Machine-learning estimates, not calculations

the Fm$\bar{3}$m Co (100)/P6$_3$mc CdS (11$\bar{2}$0) interface was studied in ML-estimated r2SCAN+rVV10 (remark: this method failed a lab check: work of separation), where its ideal work of separation equals 2.13 J/m2.